Estimated by a model fitted to DFT

Formula  Symmetry  System  Functional  Binding energy (positive if they attract) (Fermi level at the valence band's top) [eV]
GaInO4Zn  P2/m, monoclinic  pair made of a Sn-on-In substitution and a Ge-on-In substitution, ordered alloy  estimated HSE  -0.39